Estimated by a model fitted to DFT

Task: estimate the ML-predicted HSE06 result for the Fe–Ag complex (Fe(Hf)–Ag(Hf)) in monoclinic ordered Hf0.5Zr0.5O2 in #7 (ordered alloy phase).
Answer: binding energy E_b (Fermi energy at mid-gap, isolated defects minus complex) -0.25 eV

Task: estimate the ML-HSE06 result for interstitial H next to interstitial Ni in diamond cubic Si in Fd-3m.
Answer: binding energy E_b (neutral defects, isolated defects minus complex) 0.45 eV